Estimates for ideal, clean interfaces

Q: What does surrogate r²SCAN+rVV10 give for the YNi2(110)/V3B4(001) interface?
A: The work of separation W_sep is 4.38 J m-2.

Task: estimate the surrogate r²SCAN+rVV10 result for the TiGa3(101)/Nb5Te4(110) interface.
Answer: work of separation W_sep 1.4 J m-2

Task: estimate the surrogate r²SCAN+rVV10 result for the ZrSi2(010)/Te(10-10) interface (remark: this method failed a lab check: work of separation).
Answer: work of separation W_sep 2.34 J m-2

Q: What does surrogate r²SCAN+rVV10 give for the TiN(001)/GaPO4(01−12) interface (remark: this method failed a lab check: a work of adhesion's change between two substrates)?
A: The work of separation W_sep is 0.81 J m-2.

Q: What does surrogate r²SCAN+rVV10 give for the Ti2N(111)/RbCl(100) interface (remark: this method failed a lab check: work of separation)?
A: The work of separation W_sep is 0.56 J m-2.

Q: What does surrogate r²SCAN+rVV10 give for the Ni2B(101)/AlAs(111)A interface (remark: this method failed a lab check: work of separation)?
A: The work of separation W_sep is 2.26 J m-2.

Task: estimate the surrogate r²SCAN+rVV10 result for the Y2C(10-14)/YSi(001) interface.
Answer: work of separation W_sep 1.49 J m-2

Q: What does surrogate r²SCAN+rVV10 give for the MnTe(0001)/AlAs(111)B interface?
A: The work of separation W_sep is 0.77 J m-2.

Q: What does surrogate r²SCAN+rVV10 give for the ZrSi2(021)/Hf2Ge(211) interface?
A: The work of separation W_sep is 3.13 J m-2.

Task: estimate the surrogate r²SCAN+rVV10 result for the HfB2(10-11)/ZnF2(110) interface (remark: this method failed a lab check: work of separation).
Answer: work of separation W_sep 1.43 J m-2

Task: estimate the surrogate r²SCAN+rVV10 result for the AlInP2(112) [zincblende (110)]/tetragonal BaTiO3(110) interface.
Answer: work of separation W_sep 1.52 J m-2

Task: estimate the surrogate r²SCAN+rVV10 result for P213 CoSi(110) on Pnma Ni2Si(001).
Answer: work of separation W_sep 3.53 J m-2

Task: estimate the surrogate r²SCAN+rVV10 result for the MnPt(001)/cubic C(100) interface (remark: this method failed a lab check: work of separation).
Answer: work of separation W_sep 5.15 J m-2

Q: What does surrogate r²SCAN+rVV10 give for the ZnPdF6(0001)/Ba3P2O8(0001) interface?
A: The work of separation W_sep is 0.8 J m-2.

Q: What does surrogate r²SCAN+rVV10 give for Pb(001) on LiCl(001) (rock salt structure) (remark: this method failed a lab check: a work of adhesion's change between two substrates)?
A: The work of separation W_sep is 0.27 J m-2.

Q: What does surrogate r²SCAN+rVV10 give for the Co2AlSi2(0001)/TaN(10-10) [P-6m2] interface?
A: The work of separation W_sep is 1.66 J m-2.

Q: What does surrogate r²SCAN+rVV10 give for the Li(110)/Cs(100) interface?
A: The work of separation W_sep is 0.34 J m-2.

Task: estimate the surrogate r²SCAN+rVV10 result for the Ag2ZnSnS4(001)/YScO3(100) interface.
Answer: work of separation W_sep 0.64 J m-2

Q: What does surrogate r²SCAN+rVV10 give for I4/m Nb5Se4(100) on P6/mmm MgB2(10-11)?
A: The work of separation W_sep is 0.68 J m-2.

Q: What does surrogate r²SCAN+rVV10 give for the ZnSe2(110)/TiO2(110) [P42/mnm] interface?
A: The work of separation W_sep is 0.89 J m-2.

Task: estimate the surrogate r²SCAN+rVV10 result for R-3m Al4C3(0001) on P42/ncm AuBr(001).
Answer: work of separation W_sep 0.33 J m-2

Q: What does surrogate r²SCAN+rVV10 give for Cmcm YSi(001) on R-3m RbLaS2(0001) (remark: this method failed a lab check: work of separation)?
A: The work of separation W_sep is 0.2 J m-2.

Q: What does surrogate r²SCAN+rVV10 give for the CrB(010)/ThTe(111) interface?
A: The work of separation W_sep is 2.68 J m-2.

Task: estimate the surrogate r²SCAN+rVV10 result for the TiNiSn(110)/SrZrN2(10-14) interface.
Answer: work of separation W_sep 1.6 J m-2